Surrogate-model predictions

estimated r2SCAN+rVV10 gives P4/mmm NbIr(110) on Pm-3m Ni3Si(100) a W_sep of 5.36 J/m2.
estimated r2SCAN+rVV10 predicts that Cu(111)/Ti₃AlN(100) has a W_sep of 3.14 J/m2.
estimated r2SCAN+rVV10 gives FePd(001)/trigonal GeO₂(10-11) (remark: this method failed a lab check: work of separation) a W_sep of 2.79 J/m2.
estimated r2SCAN+rVV10 gives SiSe₂(010)/Sr₃As₄(110) a W_sep of 0.39 J/m2.
estimated r2SCAN+rVV10 gives TiIr₃(100)/ZnO(10-10) (remark: this method failed a lab check: work of separation) a W_sep of 2.57 J/m2.
estimated r2SCAN+rVV10 predicts that Ni₃N(11-21)/Ir(111) has a W_sep of 4.56 J/m2.
estimated r2SCAN+rVV10 predicts that AlB2-type YSi₂(10-11)/WB₂(0001) has a W_sep of 3.9 J/m2.
estimated r2SCAN+rVV10 gives TiTc(100)/HfSe₃(10-1) (remark: this method failed a lab check: work of separation) a W_sep of 3.04 J/m2.
estimated r2SCAN+rVV10 gives C2/c Ta6S(001) on P21/c MoO2(100) a W_sep of 3.26 J/m2.
estimated r2SCAN+rVV10 gives AlB₂(10-12)/Hf(10-10) a W_sep of 4.26 J/m2.
estimated r2SCAN+rVV10 predicts that Y₃Ge₅(001)/MoSe₂(0001) (remark: this method failed a lab check: work of separation) has a W_sep of 0.38 J/m2.
estimated r2SCAN+rVV10 gives Sb₂Te₂Se(0001)/Ag₂BaS₂(0001) a W_sep of 0.55 J/m2.